Values estimated by a neural network for real and hypothetical materials (not calculations):

ML-r2SCAN+rVV10 run on ScSb3Se6 (space group P21/c), neutral Se vacancy, Se-rich finished: formation energy = 1.59 eV
ML-r2SCAN run on Zn3V3As (space group No. 227), neutral arsenic-site vacancy, arsenic chemical potential at its upper limit finished: formation energy = 3.27 eV
ML-r2SCAN run on Sc2SrC2 (space group No. 164), neutral strontium-site vacancy, strontium chemical potential at its upper limit finished: formation energy = 2.69 eV
ML-r2SCAN run on BeCo3Si4 (space group No. 166), neutral silicon-site vacancy, silicon chemical potential at its upper limit finished: formation energy = 1.53 eV
ML-r2SCAN+rVV10 run on AgCs2SbI6 (space group No. 225), neutral iodine-site vacancy, iodine chemical potential at its upper limit finished: formation energy = 1.71 eV
ML-r2SCAN+rVV10 run on Mo6BaTe8 (space group No. 148), neutral barium-site vacancy, barium chemical potential at its upper limit finished: formation energy = 4.02 eV
ML-r2SCAN run on Y2Pd (space group I4/mcm), neutral Pd vacancy, Pd-rich finished: formation energy = 2.40 eV
ML-r2SCAN+rVV10 run on ordered BeSe0.75S0.25 (space group No. 31), neutral sulfur-site vacancy, sulfur chemical potential at its upper limit finished: formation energy = 5.39 eV
ML-r2SCAN run on Ag3NMoO3 (space group No. 161), neutral oxygen-site vacancy, oxygen chemical potential at its upper limit finished: formation energy = 2.89 eV
ML-r2SCAN+rVV10 run on CuHf2SbTe4 (space group No. 82), neutral tellurium-site vacancy, tellurium chemical potential at its upper limit finished: formation energy = 3.03 eV
ML-r2SCAN run on ordered Cs0.75Li0.25Ge (space group No. 62), neutral germanium-site vacancy, germanium chemical potential at its upper limit finished: formation energy = 1.50 eV
ML-r2SCAN run on MnC2N2 (space group No. 71), neutral nitrogen-site vacancy, nitrogen chemical potential at its upper limit finished: formation energy = 2.19 eV